Estimates, from a fitted model

# ML-estimated Debye temperature θ_D [kelvins]; ML-estimated bulk modulus K [GPa]; ML-estimated formation enthalpy [eV/atom]; ML-estimated atomic volume Ω [Å³]
Nb2V3.31Si0.69 is 426 187 -0.27 15.03
NbTaHfP$_{3}$ is 437 187 -1.12 16.16
Hg$_{9}$CoSrCl$_{8}$O$_{11}$ is 155 39.0 -0.82 20.3
Tb0.96Er0.04 is 173 40.0 -0.07 31.8
MnTi$_{2}$N is 556 175 -1.02 12.36
AgGeLa3Se7 is 226 56 -1.58 25.6
AuTi$_{3}$C$_{2}$ is 486 189 -0.80 12.73
Fe0.49Ni0.51 is 433 175 -0.06 11.43